ML estimates for known or invented materials (not simulated directly):

We ran ML-r²SCAN on the (001) surface of TiPtCu (space group Cmcm) and found that its surface energy is 1.96 J/m². We ran ML-r2SCAN+U+rVV10 on LiTl2MnCl6 (space group P-3m1, #164) and found that its plasma frequency is 1.17 eV. We ran ML-r2SCAN and HSE06 on Cs3BaLiAs2F12 (space group P21, #4) and found that its static dielectric constant is 7.9. When ThRuSn (space group P-62m, #189) is calculated with ML-PBEsol, the shear modulus is 52 GPa. When SrCu2SnSe4 (space group I-4, #82) is calculated with ML-r²SCAN, the hole mass is 0.95 m_e. We ran ML-HSE06 on Mn2TiF8 (space group C2/m, #12) and found that its electronic permittivity is 2.47. When a (011) slab of MoNi20Fe2Ga6 (space group Imm2, #44) is calculated with ML-RPBE, the adsorption energy of OH by RPBE is -0.37 eV. We ran ML-r2SCAN+rVV10 with HSE06 band edges on P4/mmm NbIr(101) on P-6m2 GaSe(0001) (remark: this method failed a lab check) and found that its electron barrier is 0.65 eV. We ran ML-r²SCAN on Mn3ZnS4 (space group I-42m) and found that its formation energy is -1.08 eV per atom. We ran ML-r²SCAN on ScCr2Sn (space group P4/mmm, #123) and found that its bulk modulus is 80 GPa. We ran ML-r²SCAN on VNi2/BeTe(001) and found that its interface energy is 1.40 J/m². We ran ML-r²SCAN on CeRhGa (space group R3, #146) and found that its shear modulus is 27.1 GPa. We ran ML-HSE06 on RuSi4P4 (space group P1, #1) and found that its electronic permittivity is 12.4. We ran ML-r2SCAN+U and HSE06 on CsFeSi2O6 (space group C2/c, #15) and found that its electronic permittivity is 3.14. When a (101) slab of Hf4Sc5C5O4 (space group I4mm, #107) is calculated with ML-r²SCAN, the work function is 2.64 eV. We ran ML-HSE06 with spin–orbit coupling on InAs0.125P0.75Sb0.125/Zn0.75Cd0.25Se on ZnSe(001) (remark: this method failed a lab check) and found that its electron barrier from the first layer into the second is 0.23 eV. When the interface of Si0.53125Ge0.46875 with In0.25Ga0.75As, pseudomorphic on Ge(110) is calculated with ML-HSE06 with spin–orbit coupling (remark: this method failed a lab check), the hole barrier from the first layer into the second is 0.09 eV. When I in the Rh matrix (T = 650 K) is calculated with ML-r²SCAN, the free energy of segregation to grain boundaries is -1.31 eV. We ran ML-r2SCAN+rVV10 with HSE06 band edges on R-3 ZnPdF6(0001) on P42/mnm MgF2(100) and found that its valence offset (film less substrate) is 0.60 eV. We ran ML-r²SCAN on a neutral silver vacancy defect in MnAgAu6 (space group Amm2, #38) (silver chemical potential at its upper limit) and found that its formation energy is 0.68 eV. When La2Zn3Ga (space group Fmmm) is calculated with ML-r²SCAN, the plasma frequency is 2.92 eV. We ran ML-r²SCAN on Ca2Nb4FeAsO15 (space group C2/m, #12) and found that its bulk modulus is 110 GPa. When Zr4Ga2S (space group C2/m) is calculated with ML-r²SCAN, the plasma energy in r2SCAN is 3.35 eV. We ran ML-r2SCAN and r2SCAN+rVV10 on Mg3(BO3)2 (space group R-3c, #167) and found that its static dielectric constant is 7.8.